Calculated results with some random noise added

Crystal	Symmetry	Case	Theory	Remark	Result
α-quartz silica	-	Br interstitial migration, q=-1	approximate r2SCAN	The lowest form's or the saddle's largest moves, in the smaller cell and then in HSE06, add up to over 0.8 Å, so HSE06's value is less sure	migration energy (Em) parallel to [0 0 1] 0.08 eV
zinc-blende boron arsenide	-	C interstitial migration, q=-2	approximate r2SCAN	-	migration barrier at least along [0 0 1] 1.03 eV
gallium phosphide	-	S interstitial migration, q=0	approximate r2SCAN	-	3D migration barrier 0.99 eV
ZrO2	P21/c	Sn migration by the vacancy mechanism, monoclinic, on Zr's site, paired with a vacancy of Zr, charge -4	approximate HSE06	-	migration energy (Em) parallel to [0 0 1] 2.33 eV
zinc selenide	-	vacancy-mediated N diffusion on the Se sublattice, q=-1	approximate r2SCAN	-	3D migration barrier 2.38 eV
α-quartz germanium dioxide	-	Cr interstitial migration, q=+3, unpaired electrons: 3	approximate r2SCAN	-	migration energy (Em) parallel to [0 0 1] 0.8 eV
AlN	P63mc	Ca migration by the vacancy mechanism, wurtzite, on Al's site, paired with a vacancy of Al, charge -4	approximate HSE06	The guest and the vacancy have formal charges of one sign, so they may repel, and be kept together only by the definition	E_mig within the (0 0 1) plane 2.95 eV
bixbyite indium oxide	-	Ni interstitial migration, q=+2, unpaired electrons: 2	approximate r2SCAN	-	3D migration barrier 1.21 eV
monoclinic hafnium oxide	-	B interstitial migration, q=+3	approximate HSE06	-	migration energy (Em) parallel to [0 0 1] 0.6 eV
SrTiO3	I4/mcm	Br migration by the interstitial mechanism, tetragonal, charge +1	approximate HSE06	The lowest form's or the saddle's largest moves, in the smaller cell and then in HSE06, add up to over 0.8 Å, so HSE06's value is less sure	3D migration barrier 1.31 eV
fluorite-type cobalt disilicide	-	vacancy-mediated Ga diffusion on the Co sublattice	approximate r2SCAN	-	3D migration barrier 2.83 eV
zinc-blende boron nitride	-	P interstitial migration, q=-1	approximate r2SCAN	The r2SCAN search in the smaller supercell gave a path whose top lies 0.3 eV above this path's highest saddle in that same cell	3D migration barrier 5.63 eV
zircon-type ZrSiO₄	-	Ta interstitial migration, q=+5	approximate r2SCAN	-	migration energy (Em) parallel to [0 0 1] 1.76 eV
bulk 2H-tungsten diselenide	-	Hf interstitial migration, q=+2, unpaired electrons: 2	approximate r2SCAN	r2SCAN's barrier changed by -0.15 eV from the smaller supercell to the larger, so it may not be converged in the cell's size	E_mig within the (0 0 1) plane 1.24 eV
SiC	F-43m	Be migration by the interstitial mechanism, 3C, charge +2	approximate HSE06	-	3D migration barrier 2.52 eV
β-gallium oxide	-	Pt interstitial migration, q=0	approximate r2SCAN	-	migration energy (Em) parallel to [0 1 0] 1 eV